A fitted model's guesses for real and hypothetical materials:

Calculations on In (101)/SnO2 (100) with ML-r²SCAN+rVV10 with HSE06 band edges yield an n-type barrier height of -0.67 eV.
Calculations on Au (001)/Y2Si2O7 (111) with ML-r²SCAN+rVV10 with HSE06 band edges yield an n-type barrier height of 3.23 eV.
With ML-r²SCAN+rVV10 with HSE06 band edges, we obtain for Na (110)/Ca-terminated CaTiO3 (010) an n-type barrier height of 0.47 eV.
Calculations on Rh (001)/LaInO3 (010) with ML-r²SCAN+rVV10 with HSE06 band edges yield an n-type barrier height of 2.07 eV.
With ML-r²SCAN+rVV10 with HSE06 band edges, we obtain for Ti(0001) on MgSiN2(100) (β-NaFeO2 structure) an n-type barrier height of 2.42 eV.
Calculations on Pd (001)/Li3PO4 (110) with ML-r²SCAN+rVV10 with HSE06 band edges yield an n-type barrier height of 5.02 eV.
Calculations on Ga (010)/ZrSiO4 (100) with ML-r²SCAN+rVV10 with HSE06 band edges yield an n-type barrier height of 1.86 eV.
Calculations on Ir (001)/Y2Si2O7 (111) with ML-r²SCAN+rVV10 with HSE06 band edges yield an n-type barrier height of 2.97 eV.
With ML-r²SCAN+rVV10 with HSE06 band edges, we obtain for Na (110)/BaSO4 (001) an n-type barrier height of 2.10 eV.
With ML-r²SCAN+rVV10 with HSE06 band edges, we obtain for Ti (0001)/rutile-type SiO2 (100) an n-type barrier height of 2.87 eV.
With ML-r²SCAN+rVV10 with HSE06 band edges, we obtain for Tl (0001)/LaAlO3 (11−20) an n-type barrier height of 1.27 eV.
Calculations on Co (0001)/NaF (001) with ML-r²SCAN+rVV10 with HSE06 band edges yield an n-type barrier height of 4.14 eV.
With ML-r²SCAN+rVV10 with HSE06 band edges, we obtain for Bi(0001) on MgAl2O4(001) (spinel structure) an n-type barrier height of 3.47 eV.
With ML-r²SCAN+rVV10 with HSE06 band edges, we obtain for CuAu(101) on Si3N4(10−10) (α-silicon nitride structure) an n-type barrier height of 4.34 eV.
Calculations on Co (0001)/Ta2O5 (110) with ML-r²SCAN+rVV10 with HSE06 band edges yield an n-type barrier height of 1.75 eV.
Calculations on Bi(0001) on Y2Si2O7(110) (thortveitite structure) with ML-r²SCAN+rVV10 with HSE06 band edges yield an n-type barrier height of 3.09 eV.
With ML-r²SCAN+rVV10 with HSE06 band edges, we obtain for Fe (110)/SnO2-terminated BaSnO3 (001) an n-type barrier height of -0.39 eV.
Calculations on Sn (100)/LiF (001) with ML-r²SCAN+rVV10 with HSE06 band edges yield an n-type barrier height of 6.21 eV.
With ML-r²SCAN+rVV10 with HSE06 band edges, we obtain for Ag (111)/La2SiO5 (100) an n-type barrier height of 3.06 eV.
With ML-r²SCAN+rVV10 with HSE06 band edges, we obtain for Cd (0001)/KBr (001) an n-type barrier height of 2.37 eV.
With ML-r²SCAN+rVV10 with HSE06 band edges, we obtain for Tl (0001)/Y2SiO5 (001) an n-type barrier height of 2.98 eV.
Calculations on Sn(100) on GeO2(110) (rutile structure) with ML-r²SCAN+rVV10 with HSE06 band edges yield an n-type barrier height of 0.53 eV.
Calculations on Pt(001) on LaInO3(100) (orthorhombic perovskite structure) with ML-r²SCAN+rVV10 with HSE06 band edges yield an n-type barrier height of 2.04 eV.
With ML-r²SCAN+rVV10 with HSE06 band edges, we obtain for Na (110)/ZnTiO3 (10−14) an n-type barrier height of 0.65 eV.
Calculations on Pd (001)/MgF2 (110) with ML-r²SCAN+rVV10 with HSE06 band edges yield an n-type barrier height of 3.41 eV.
With ML-r²SCAN+rVV10 with HSE06 band edges, we obtain for Ti (0001)/α-cristobalite-type SiO2 (111) an n-type barrier height of 3.51 eV.
Calculations on Ga (010)/SrHfO3 (001) with ML-r²SCAN+rVV10 with HSE06 band edges yield an n-type barrier height of 1.79 eV.
With ML-r²SCAN+rVV10 with HSE06 band edges, we obtain for Cu3Au (111)/tetragonal zirconia-type ZrO2 (101) an n-type barrier height of 1.75 eV.
Calculations on Nb (110)/Y2Si2O7 (110) with ML-r²SCAN+rVV10 with HSE06 band edges yield an n-type barrier height of 1.79 eV.
Calculations on Rh(111) on ZrSiO4(100) (zircon structure) with ML-r²SCAN+rVV10 with HSE06 band edges yield an n-type barrier height of 2.47 eV.
With ML-r²SCAN+rVV10 with HSE06 band edges, we obtain for Ce (111)/diamond-type C (111) an n-type barrier height of 3.86 eV.